ML-hybrid DFT (HSE06) predicts that the (121) surface of Y2PdS5 (Pnma) (from the bulk band edges) has an electron affinity of 5.03 eV.
ML-r2SCAN+rVV10 predicts that Hf0.79Te0.13Al0.08O1.96 glass (remark: a learned potential made the glass) has an average number of nearest neighbors per cation of 5.99.